Machine-learning estimates, not calculations

| formula | space group | case | method | result |
|---|---|---|---|---|
| Ge | Fd-3m | Si interstitial with charge +1, diamond-cubic | surrogate r2SCAN | kinetic barrier to long-range diffusion 0.63 eV |
| C | - | Zr interstitial in charge state +4, diamond-cubic | ML-HSE06 | diffusion barrier 2.56 eV |